Estimated by a model fitted to DFT

We ran ML-estimated r2SCAN+rVV10 on a film of Pm3̄m YPt₃ (100) on P4/mmm FePt (101) and found that its work of separation per unit area is 3.39 J/m². When Zr(0001) on CaWO4(112) (scheelite structure) is calculated with ML-estimated r2SCAN+rVV10 (remark: this method failed a lab check: a work of adhesion's change between two substrates), the interface separation energy is 2.06 J/m². When a film of C2/m Ni₃Sn₄ (001) on P6₃/mmc Ti (101̄1) is calculated with ML-estimated r2SCAN+rVV10, the work of separation per unit area is 3.71 J/m². We ran ML-estimated r2SCAN+rVV10 on a film of C2/m Ga₂O₃ (100) on F4̄3m InSb (100) and found that its work of separation per unit area is 0.41 J/m².